# ML estimates (not first-principles results)

With ML-DFT-r2SCAN, we obtain for the Fe-Pt compound Fe4Pt (I4/mmm) a Drude plasma frequency of 6.2 eV. Calculations on BeAl2SiN4 (P-1) with ML-r2SCAN, averaged at 300 K, over all directions yield an average effective mass of holes of 1.6 m₀. Calculations on a hexagonal Ti2AlC (0001)/hexagonal CdS (11-20) stack with ML-r2SCAN+rVV10 with HSE06 band edges (remark: this method failed a lab check) yield an n-type Schottky barrier height of -0.1 eV. With ML-r2SCAN+rVV10, we obtain for the cubic Pd (100)/tetragonal ZrSiO4 (110) interface (remark: this method failed a lab check) a work of separation (WoS) of 1.1 J m⁻². Calculations on amorphous B61Te39 oxide with ML-DFT-r2SCAN (remark: a learned potential made the glass) yield an εs of 10. With ML-DFT-HSE06, we obtain for an Y_i center in LiRaYS3 (lithium radium yttrium sulfide) (Cmcm) (remark: further charges may be stable) a donor level (+/0) above Ev of 2.8 eV. Calculations on melt-quenched amorphous Ta-Zr-Al-Si-O (cation ratio Ta:Zr:Al:Si = 69:16:11:4) with ML-r2SCAN with HSE06's shift (remark: a learned potential made the glass; this method failed a lab check) yield an estimated Eg (Tauc) of 4.8 eV. Calculations on melt-quenched amorphous germanium-silicon-arsenic-tellurium (33 at.% Ge, 15 at.% Si, 13 at.% As and 39 at.% Te) with an ML model of a learned potential yield a ρ of 4.9 g cm⁻³. Calculations on melt-quenched amorphous Si22.8Ta9.7Y2.1O50.4N15 with ML-DFT-r2SCAN (remark: a learned potential made the glass) yield an E_form of -2.5 eV/atom. Calculations on amorphous Ta48Si41P11 oxide with ML-DFT-r2SCAN (remark: a learned potential made the glass) yield an εs of 9. Calculations on the (112) surface plane of Y-Ni-Zn compound Y2Ni5Zn5 (Pmmm) with ML-DFT-r2SCAN yield a work function of 4.0 eV. Calculations on amorphous cobalt-zirconium-niobium (70 at.% Co, 18 at.% Zr and 12 at.% Nb) with ML-DFT-r2SCAN (remark: a learned potential made the glass) yield an E_form of 0.0 eV/atom. Calculations on wurtzite-structured AlN (11−20) covered by Cu3Au (111) with ML-r2SCAN+rVV10 with HSE06 band edges yield an n-type Schottky barrier height of 3.1 eV. Calculations on LaThGe2 (lanthanum thorium germanide) (Cmcm) with ML-DFT-r2SCAN yield a formation energy of -0.9 eV/atom. With ML-DFT-r2SCAN, we obtain for Rb2PtH6 (rubidium platinum hydride) (Fm-3m) (remark: without LO-TO splitting) an ω_max(Γ) of 2123 cm-1. Calculations on RbMnO4 (I41/a) with ML-DFT-r2SCAN yield a total (electronic + ionic) dielectric constant of 5.5.